Estimates, from a fitted model

ML-estimated high-frequency relative permittivity
HO5V2 = 4.85
Gd2MnO4 = 4.19
Bi0.43Y0.57VO4 = 4.77
MoCuS4 (P-1) = 9.1
Al0.75In0.25N = 4.59
Ba0.6Be0.4Se = 5.2
Sr2Ca2Fe12O22 = 5.1
CrS2Cl2 = 5.00